Learned estimates of DFT results for possibly hypothetical materials:

Task: estimate the ML-r²SCAN+rVV10 result for K2Pt(111) covered by V2AlC(0001) (remark: this method failed a lab check).
Answer: ideal work of separation 1.40 J/m²

Task: estimate the ML-DFT-r2SCAN result for the (102) facet of In1 La2 Rh1 (space group P4/mmm).
Answer: electron work function 2.98 eV

Q: What does ML-DFT-r2SCAN give for Au3Ti on amorphous HfSiO4 (remark: a learned potential made the glass; this method failed a lab check)?
A: The WF_eff is 4.39 eV.

Q: What does ML-r²SCAN+rVV10 give for Pb(111) on BaO(110) (rock salt structure) (remark: this method failed a lab check)?
A: The ideal work of separation is 0.84 J/m².

Q: What does ML-DFT-r2SCAN give for a-W26Fe23Zn11P40 (remark: a learned potential made the glass)?
A: The formation energy is -0.04 eV per atom.

Q: What does ML-DFT-r2SCAN give for Ac1 Ce1 Rb2 Te4 (space group P2/m)?
A: The hole effective mass is 8.1 m0.

Q: What does ML-r²SCAN with HSE06's shift give for a-(ZrO2)0.656(TiO2)0.286(Y2O3)0.032(Nb2O5)0.026 (remark: a learned potential made the glass; this method failed a lab check)?
A: The estimated Tauc optical gap is 4.35 eV.

Q: What does ML-DFT-r2SCAN give for Ta3Au on GaP(110)?
A: The interfacial energy is 0.71 J/m².

Task: estimate the ML-r²SCAN+rVV10 result for Ag2 As2 Cs3 K1 (space group Pm).
Answer: hole effective mass 2.86 m0

Q: What does ML-r²SCAN+rVV10 give for a-Ga18As34Te48 (remark: a learned potential made the glass)?
A: The formation energy is -0.06 eV per atom.

Q: What does ML-r²SCAN+U give for As2 Ca21 O24 (space group P2/m)?
A: The estimated energy band gap is 2.70 eV.

Q: What does ML-r²SCAN+D3 give for a-Si4As49Te19Se28 (remark: a learned potential made the glass)?
A: The formation energy is 0.03 eV per atom.

Task: estimate the ML-r²SCAN with HSE06 band edges result for a Sc2Sb contact to 3C-SiC(110) (remark: this method failed a lab check).
Answer: n-type Schottky barrier 0.46 eV

Q: What does ML-r²SCAN+rVV10 give for Cd2Zn5I12 (space group Pcca)?
A: The electron band mass is 0.55 m0.

Task: estimate the ML model of a learned potential result for amorphous Se58Al25Y17 oxide.
Answer: density 3.68 g/cm³

Q: What does ML-r²SCAN+rVV10 give for the (21-31) surface of LaAg5 (space group P6/mmm)?
A: The electron work function is 3.73 eV.